compound & space group & system & method & result \\
\hline
Ba2Ho(RhO3)2Cl & P21/m & at 300 K & ML-r²SCAN & monoisotopic lattice thermal conductivity 3.5 W m⁻¹ K⁻¹ \\
RbKPdS$_{2}$ & Imm2 & temperature: 300 & ML-r²SCAN & average lattice thermal conductivity κ$_{L}$ at room temperature without isotope scattering (Boltzmann transport equation, r2SCAN) 2.37 W m⁻¹ K⁻¹ \\
Dy$_{3}$ONS$_{2}$ & C2/m & - & ML-r²SCAN & average lattice thermal conductivity κ$_{L}$ at room temperature without isotope scattering (Boltzmann transport equation, r2SCAN) 6.8 W m⁻¹ K⁻¹ \\
Cu3NbSe4 & P-43m & at 300 K & ML-r²SCAN & monoisotopic lattice thermal conductivity 5.3 W m⁻¹ K⁻¹ \\
CuCaBeAlTe4 & I-4 & temperature: 300 & ML-r2SCAN+rVV10 & average lattice thermal conductivity κ$_{L}$ at room temperature without isotope scattering (Boltzmann transport equation, r2SCAN) 1.47 W m⁻¹ K⁻¹ \\
Na$_{2}$ZnHg$_{3}$PtS$_{6}$ & Immm & at 300 kelvin & ML-r²SCAN & monoisotopic lattice thermal conductivity 0.95 W m⁻¹ K⁻¹ \\
Ca$_{2}$HfO$_{4}$ & Pbam & - & ML-r²SCAN & average lattice thermal conductivity κ$_{L}$ at room temperature without isotope scattering (Boltzmann transport equation, r2SCAN) 9.1 W m⁻¹ K⁻¹ \\
Cd5Te4O & C2/c & - & ML-r²SCAN & average lattice thermal conductivity κ$_{L}$ at room temperature without isotope scattering (Boltzmann transport equation, r2SCAN) 1.11 W m⁻¹ K⁻¹ \\
Zn$_{2}$Ga$_{4}$Ge$_{3}$O$_{14}$ & Pmn2$_{1}$ & at 300 kelvin & ML-r2SCAN+rVV10 & monoisotopic lattice thermal conductivity 7.4 W m⁻¹ K⁻¹ \\
CeGa$_{2}$CoTeS$_{3}$ & I2$_{1}$3 & - & ML-r²SCAN & average lattice thermal conductivity κ$_{L}$ at room temperature without isotope scattering (Boltzmann transport equation, r2SCAN) 1.80 W m⁻¹ K⁻¹ \\
Sr$_{2}$CaPN & P4/mmm & at 300 kelvin & ML-r²SCAN & monoisotopic lattice thermal conductivity 3.14 W m⁻¹ K⁻¹ \\
Cd4TeSe2O & I-42m & at 300 K & ML-r2SCAN+rVV10 & monoisotopic lattice thermal conductivity 2.40 W m⁻¹ K⁻¹ \\